{"formula": "Ta5Ti2In2SbPt6", "sg": "I4/mmm", "xc": "ML-DFT (r2SCAN)", "plasmonic quality −ε1/ε2 at 633 nm": 0.01}
{"formula": "MgAlInSb2Br2F10", "sg": "P1", "xc": "ML-r2SCAN shifted to the HSE06 gap", "direct absorption at 589 nm [per μm]": 0.0}
{"formula": "Ba₂Sr₂As₂O", "sg": "I4/mmm, no. 139", "xc": "ML-r2SCAN+rVV10", "vibrational free energy (298 K) [meV/atom]": -47}
{"formula": "MgGa2Se4", "sg": "P-3m1", "xc": "ML-r2SCAN+rVV10 shifted to the HSE06 gap", "efficiency of an ideal solar cell 0.5 μm thick by direct absorption [%]": 18.8}
{"formula": "NaCuCdS₂", "sg": "P3m1, no. 156", "xc": "ML-DFT (r2SCAN)", "refractive index": 2.50}
{"formula": "Ag₃SbO₄", "sg": "P222₁, no. 17", "xc": "ML-DFT (r2SCAN)", "hole polaron binding [meV]": 78}
{"formula": "Mn2PdAl2B2", "sg": "I4/mmm", "xc": "ML-DFT (r2SCAN)", "cohesive energy [eV/atom]": 4.69}
{"formula": "Fm3̄m SrS(100)/Fm3̄m MgSe(100) heterojunction", "xc": "ML-r2SCAN+rVV10 with HSE06 band edges", "conduction offset (film less substrate) [eV]": 0.22}